Estimated by a model fitted to DFT

Formula  Space group  System  Theory  Remark  Result
corundum (Al2O3)  -  Na substituting for Al and one N atom in place of a host O atom side by side  ML-predicted HSE06  -  binding energy (positive if they attract) (Fermi level at mid-gap) -0.97 eV
SiC  -  vacancy-mediated Cu_Si (V_Si partner) [+1], 4H  estimated r2SCAN  -  migration barrier 3.66 eV
baddeleyite-type HfO2  -  complex of a N atom occupying an O site and Sc substituting for Hf  estimated HSE06  shallow levels aren't counted  +4/+3 thermodynamic level (from VBM) 0.75 eV
wurtzite AlN  P63mc  Li occupying one Al site with Ag at a site normally held by Al as its nearest neighbour  surrogate HSE06  -  binding energy for Ag_Al(-1) + Li_Al(-2) → Ag_Al–Li_Al(-3) -0.54 eV